A fitted model's guesses for real and hypothetical materials (not simulated directly).

[ML-DFT-r2SCAN] trigonal NbMnGaC (No. 164): density of states at the Fermi energy = 0.337 per eV per atom
[ML-DFT-r2SCAN] tetragonal ScPd5Ge (No. 123): smallest principal plasma frequency = 3.76 eV
[ML-r2SCAN+rVV10] triclinic Al2SnF12 (No. 2): largest gap in the phonon spectrum = 38 cm⁻¹
[ML-DFT-r2SCAN] monoclinic SrHfSi2O7 (No. 5): Froehlich coupling parameter of the electron polaron = 2.82
[ML-DFT-HSE06] cubic Ba2AcNbO6 (No. 201): estimated band gap with SOC = 4.52 eV
[ML-r2SCAN + spin-orbit coupling] orthorhombic Ti3Si9TeO23 (No. 71): spin-splitting parameter α of the conduction band = 0.0000 eV Å
[ML-r2SCAN+rVV10] cubic Cu (111) on cubic Cu (110): contact potential difference (CPD) = 0.38 eV
[ML-r2SCAN shifted to the HSE06 gap] rhombohedral calcium magnesium oxide (No. 166): index of refraction at 589 nm for light polarized perpendicular to the c-axis = 1.80